Ca2LaAl3Sn2O12 in I41/acd by ML-HSE06 -> estimated bandgap 5.26 eV
Rb2NaRh3F12 in R-3m by ML-HSE06 -> estimated bandgap 3.36 eV
Na4CaP6O18 in C2/c by ML-HSE06 -> estimated bandgap 7.28 eV
Zr2Sc10O9 in C2/c by ML-HSE06 -> estimated bandgap 0.00 eV
CdSn2GeBr8 in Pnnm by ML-HSE06 -> estimated bandgap 2.93 eV
BeSiAsP in Cc by an ML model of an optimally tuned hybrid with spin-orbit coupling -> estimated bandgap 1.81 eV
InBr2 in Pnna by ML-HSE06 -> estimated bandgap 3.00 eV
BiPaBr4Cl4 in I-4 by ML-HSE06 -> estimated bandgap 3.31 eV